Values estimated by a neural network (not simulated directly).

[ML-HSE06 with spin–orbit coupling] AlP/In0.4375Al0.5625As0.625P0.375, strained to GaAs (110) (remark: this method failed a lab check): CBO (second layer relative to the first layer) = 0.28 eV
[ML-HSE06 with spin–orbit coupling] Pd/Ga0.8125In0.1875As, strained to GaAs (001) (remark: this method failed a lab check): CBO (second layer relative to the first layer) = -0.08 eV
[ML-HSE06 with spin–orbit coupling] InSb0.4375P0.5625/AlP, strained to InP (001) (remark: this method failed a lab check): CBO (second layer relative to the first layer) = -0.08 eV
[ML-HSE06 with spin–orbit coupling] InP0.625Sb0.375/GaAs0.125Sb0.875 on InAs(110) (remark: this method failed a lab check): CBO (second layer relative to the first layer) = 0.30 eV
[ML-HSE06 with spin–orbit coupling] AlAs0.75P0.125Sb0.125/Hg0.375Mg0.625S0.875Se0.125, strained to InAs (001) (remark: this method failed a lab check): CBO (second layer relative to the first layer) = -0.43 eV
[ML-HSE06 with spin–orbit coupling] GaSb/Al0.5625In0.4375As, strained to InAs (001) (remark: this method failed a lab check): CBO (second layer relative to the first layer) = -0.26 eV
[ML-HSE06 with spin–orbit coupling] GaSb0.8125As0.1875/GaSb0.25As0.75, strained to GaSb (001) (remark: this method failed a lab check): CBO (second layer relative to the first layer) = -0.38 eV
[ML-HSE06 with spin–orbit coupling] In0.0625Al0.9375As0.5P0.5/Al0.75Ga0.25As0.6875P0.3125, strained to Al0.5Ga0.5P (001) (remark: this method failed a lab check): CBO (second layer relative to the first layer) = 0.13 eV
[ML-HSE06 with spin–orbit coupling] Hg0.5Cd0.3125Mg0.1875Te/Cd0.875Mg0.125Se0.25Te0.75, strained to CdTe (001) (remark: this method failed a lab check): CBO (second layer relative to the first layer) = 0.34 eV
[ML-HSE06 with spin–orbit coupling] Ga0.75In0.25As/Ga0.4375Al0.5625As, strained to GaAs (110) (remark: this method failed a lab check): CBO (second layer relative to the first layer) = 0.52 eV
[ML-HSE06 with spin–orbit coupling] Ga0.125Al0.875As/InP, strained to AlAs0.6875Sb0.3125 (001) (remark: this method failed a lab check): CBO (second layer relative to the first layer) = -0.37 eV
[ML-HSE06 with spin–orbit coupling] In0.125Al0.5Ga0.375As0.5625P0.4375/GaAs, strained to GaAs (001) (remark: this method failed a lab check): CBO (second layer relative to the first layer) = -0.21 eV
[ML-HSE06 with spin–orbit coupling] In0.4375Al0.1875Ga0.375As0.5Sb0.5/In0.25Al0.75P0.4375Sb0.5625 on GaSb(001) (remark: this method failed a lab check): CBO (second layer relative to the first layer) = 0.46 eV
[ML-HSE06 with spin–orbit coupling] CdSe/AlAs, strained to GaAs (110) (remark: this method failed a lab check): CBO (second layer relative to the first layer) = 0.89 eV
[ML-HSE06 with spin–orbit coupling] ZnTe/In0.75Al0.125Ga0.125As, strained to InP (001) (remark: this method failed a lab check): CBO (second layer relative to the first layer) = -1.40 eV
[ML-HSE06 with spin–orbit coupling] GaP/In0.125Ga0.875As0.5P0.5 on GaAs(001) (remark: this method failed a lab check): CBO (second layer relative to the first layer) = 0.14 eV
[ML-HSE06 with spin–orbit coupling] GaP0.3125As0.6875/Ge0.125Si0.875, strained to InP (001) (remark: this method failed a lab check): CBO (second layer relative to the first layer) = -0.51 eV
[ML-HSE06 with spin–orbit coupling] In0.25Al0.75Sb/InAs0.6875P0.3125 on In0.4375Al0.5625P(001) (remark: this method failed a lab check): CBO (second layer relative to the first layer) = -0.38 eV
[ML-HSE06 with spin–orbit coupling] In0.6875Al0.125Ga0.1875P/CdSe0.3125S0.6875, strained to InP (001) (remark: this method failed a lab check): CBO (second layer relative to the first layer) = -0.48 eV
[ML-HSE06 with spin–orbit coupling] Cd0.3125Hg0.6875Te/Hg0.25Zn0.0625Cd0.6875Te, strained to CdTe (001) (remark: this method failed a lab check): CBO (second layer relative to the first layer) = 0.52 eV
[ML-HSE06 with spin–orbit coupling] In0.4375Ga0.5625As0.75P0.25/GaP0.5As0.5, strained to Al0.875Ga0.125P (001) (remark: this method failed a lab check): CBO (second layer relative to the first layer) = 0.43 eV
[ML-HSE06 with spin–orbit coupling] ZnSe/In0.625Al0.125Ga0.25As0.5P0.5, strained to AlAs0.5625Sb0.4375 (001) (remark: this method failed a lab check): CBO (second layer relative to the first layer) = -0.26 eV
[ML-HSE06 with spin–orbit coupling] InAs/Al0.875In0.125Sb, strained to InAs0.6875P0.3125 (001) (remark: this method failed a lab check): CBO (second layer relative to the first layer) = 1.26 eV
[ML-HSE06 with spin–orbit coupling] GaP0.1875As0.8125/Sn0.03125Ge0.96875, strained to Al0.4375Ga0.5625As (001) (remark: this method failed a lab check): CBO (second layer relative to the first layer) = -0.15 eV